Approximate values from a learned model (not first-principles results).

With ML-r²SCAN+rVV10 with HSE06 band edges, we obtain for P63/mmc WSe2(0001) on P42/mnm MgF2(101), fit 2 a valence band offset of WSe2 with respect to MgF2 of 5.4 eV.